# Learned estimates of DFT results (not first-principles results)

Compound & Symmetry & System & Method & Result \\
\hline
P4/nmm LaOBr(001) on I-42d CuAlTe2(001) & - & - & ML-r2SCAN+rVV10 & minimum atom–atom distance between film and substrate 3.67 Å \\
HoSiO3F & P-62c & - & ML-r2SCAN meta-GGA & α$_{h}$ 7.7 \\
AgMg(SO$_{4}$)F & C2/c & - & ML-r2SCAN meta-GGA & elastic stiffness constant C$_{11}$ 120 GPa \\
PdTa$_{2}$O$_{7}$ & C222$_{1}$ & - & ML-r2SCAN meta-GGA & K 195 GPa \\
Pr$_{3}$Ti$_{8}$Co$_{5}$Si$_{5}$ & Cmmm & - & ML-r2SCAN meta-GGA & hyperbolic bandwidth 0.000 eV \\
CuB2TlS4(310) slab & I-42m, #121 & from the bulk band edges & ML-HSE06 hybrid DFT & EA 3.17 eV \\
Na(100) (Im$\bar{3}$m)/LaSF(001) (P4/nmm) stack & - & - & ML-r2SCAN+rVV10 & minimum atom–atom distance between film and substrate 2.74 Å \\
C$_{2}$Br$_{4}$ & Pbca & - & ML-r2SCAN + spin-orbit coupling & CB spin splitting 0.0 meV \\
Zr2ScCr12Pd3Rh11 & P-3m1 & - & ML-r2SCAN meta-GGA & ε$_{1}$ at 633 nm -3.6 \\
Zr$_{4}$N$_{3}$Cl$_{2}$ & P$\bar{3}$m1 & - & ML-r2SCAN meta-GGA & mass density 5.47 g/cm³ \\
C$_{6}$H$_{8}$BKN$_{4}$ & Cmc2$_{1}$ & - & ML-r2SCAN+rVV10 shifted to the HSE06 gap & optical birefringence (λ → ∞) 0.061 \\
Hg$_{3}$Bi$_{2}$P$_{4}$ & Pm & - & ML-r2SCAN+rVV10 & reflectivity at the bottom of the spectral dip 45.5 % \\
Ga$_{5}$CoIr$_{4}$ & P4/mmm & - & ML-r2SCAN meta-GGA & spin polarisation of the current 13 % \\
InIrO$_{4}$ & P2/c & evaluated at temperature T = 300 K & ML-r2SCAN meta-GGA & upper cut-off frequency enclosing 90% of the integrated spectral thermal conductivity κ(ω) 164 1/cm \\
Y$_{5}$Rh$_{4}$Pd & P4/mmm & - & ML-r2SCAN meta-GGA & spectral position of the reflectivity minimum 441 nm \\
Sc2Mo2N3 & C2/m & - & ML-r2SCAN meta-GGA & elastic stiffness constant C$_{33}$ 422 GPa \\